Surrogate-model predictions

Formula & System & Theory & Remark & Result \\
\hline
4H-SiC & complex of the N interstitial and the B-on-C substitution at nearest-neighbour separation & ML-estimated HSE06 & - & binding energy (positive if they attract) (B_C(0) + N_i(+2) → B_C–N_i(+2)) 3.44 eV \\
α-Al2O3 & substitutional Li on the Al site and an extra O atom between lattice sites on neighbouring sites & ML-HSE06 & shallow levels aren't counted & transition level below conduction band (-2/-4) 3.09 eV \\